Approximate values: calculated results with some random noise added.

The value we adopt for the approximate HSE06 with spin–orbit coupling conduction-band edge of the second layer above that of the first layer of the Zn0.25Cd0.75S0.75Se0.25–ZnS0.125Se0.5Te0.375 heterointerface (substrate: InP(001)) is 0.6 eV.
For the GaP/Si(001) interface, the valence-band edge of GaP above that of Si at the approximate HSE06 level of theory is -0.74 eV.
For a system consisting of beryllium at the boron position next to magnesium at the boron position in hexagonal boron nitride (remark: Be_B–Mg_B(0) has rearranged away from the named sites; Be_B–Mg_B(-1) has rearranged away from the named sites), the approximate r²SCAN (0/−1) level relative to the valence band maximum is about 1.44 eV.
For Mo0.25W0.75Se2 on SnSe2 (remark: this method failed a lab check: barrier for holes), the valence-band edge of the bottom layer above that of the top layer expected from approximate r2SCAN+rVV10 with HSE06 band edges is -0.8 eV.
Next is In in place of Al or Ga at the interface of Al0.25Ga0.75As on GaAs(001) (1.56×10¹⁴ per cm²), where approximate r²SCAN puts the energy for Al-site substitution in the Al0.25Ga0.75As interior with respect to the main interfacial site at about 0.03 eV.
At the approximate HSE06 level, the metastable (−1/−2) level relative to the valence band maximum for barium at the hafnium position next to interstitial copper in monoclinic hafnium oxide (P2_1/c) is 5.2 eV.
If you need the valence-band edge of the first layer above that of the second layer for the InAlP (In fraction 0.625)–AlAs heterointerface (substrate: GaAs(001)), approximate HSE06 with spin–orbit coupling gives -0.03 eV.
The short answer is that the approximate HSE06 bulk-to-interface segregation energy ΔE_seg (Al0.5Ga0.5As bulk reference) for interstitial F at the Al0.5Ga0.5As/GaAs(001) interface (areal density 1.56 × 10¹⁴ cm⁻²) is -0.1 eV.
When La migration by the vacancy mechanism in BAs (F-43m, zinc-blende, on B's site, paired with a vacancy of B, charge -3) is treated with approximate HSE06, the 3D migration barrier is 3.02 eV.
[approximate HSE06] The (−1/−2) level's depth below the conduction band minimum for a substitutional aluminum atom next to interstitial hydrogen in cubic diamond (carbon) is about 0.55 eV.
For a system consisting of cubic Yb(100)/α-Pt2Si(100), the approximate r2SCAN+rVV10 W_sep is 3.45 J/m².
Density functional theory with approximate r2SCAN+rVV10 puts the W_sep for orthorhombic HfSi(210)/rhombohedral CdCN2(01-12) (remark: this method failed a lab check: work of separation) at 1.53 J/m².
Here the bulk-to-interface segregation energy ΔE_seg (GaAs bulk reference) for the Sc-on-Ga or Sc-on-In substitutional defect at the interface of In0.25Ga0.75As on (001) GaAs (areal density 0.78 × 10¹⁴ cm⁻²) is given by approximate r²SCAN as about -0.27 eV.
Turning to carbon at the oxygen position next to interstitial hydrogen in cubic indium oxide (remark: C_O–H_i(+7) may not be converged), the approximate HSE06 metastable (+7/+6) level's depth below the conduction band minimum amounts to 1.8 eV.
Approximate HSE06 puts the energy of the interstitial configuration in the interior of the Si0.75Ge0.25 layer, measured from the primary interface site for interstitial sodium at the interface of silicon grown on (001)-oriented Si0.75Ge0.25 (areal density 1.66 × 10¹⁴ cm⁻²) (remark: the alloy is an ordered stand-in) at about 0.0 eV.
The approximate HSE06 value of the impurity energy at the interface relative to the Ge interior for substitutional Sn on Ge or Si sites at the Ge/Si(111) interface (areal density 1.95 × 10¹⁴ cm⁻²) is about -0.17 eV.
With exchange and correlation described by approximate r²SCAN, the dopant energy in bulk In0.5Al0.5As relative to bulk In0.5Ga0.5As for substitutional B on the Al, Ga or In site at the In0.5Al0.5As/In0.5Ga0.5As(001) heterointerface (areal density 1.44 × 10¹⁴ cm⁻²) is 0.1 eV.
Our approximate r²SCAN estimate of the binding energy of the complex (positive if bound) for Cl_C′ + Si_C^{×} → (Cl_C-Si_C)′ for Cl on C's site next to Si on C's site in 4H-SiC (P63mc) is -0.29 eV.
